Estimates for ideal, clean interfaces

{"compound": "R-3m Sr2NBr(0001) on I41/amd YPO4(100)", "method": "estimated r2SCAN+rVV10", "work of separation (WoS) [J/m^2]": 0.27}
{"compound": "I4/mcm Hf2Si(001) on Fm-3m SrS(100)", "method": "estimated r2SCAN+rVV10", "remark": "this method failed a lab check: work of separation", "work of separation (WoS) [J/m^2]": 1.06}
{"compound": "I41md TaAs(103) on Pnma Cr3C(001)", "method": "estimated r2SCAN+rVV10", "work of separation (WoS) [J/m^2]": 4.11}
{"compound": "TiSi(110)/NaBr(110)", "method": "estimated r2SCAN+rVV10", "remark": "this method failed a lab check: work of separation", "work of separation (WoS) [J/m^2]": 0.53}
{"compound": "TaB(111)/AlB₂(101̄1)", "method": "estimated r2SCAN+rVV10", "work of separation (WoS) [J/m^2]": 3.97}
{"compound": "Ca(001) coating on Al-terminated 312 MAX-type Ti₃AlC₂(0001)", "method": "estimated r2SCAN+rVV10", "remark": "this method has passed no lab check, and failed one on pairs that react", "interfacial cleavage energy [J/m^2]": 1.68}
{"compound": "tetragonal YSi₂(103)/MgO₂H₂(0001)", "method": "estimated r2SCAN+rVV10", "remark": "this method failed a lab check: work of separation", "work of separation (WoS) [J/m^2]": 0.34}
{"compound": "Ru(101̄0)/KI(110)", "method": "estimated r2SCAN+rVV10", "remark": "this method failed a lab check: work of separation", "work of separation (WoS) [J/m^2]": 0.82}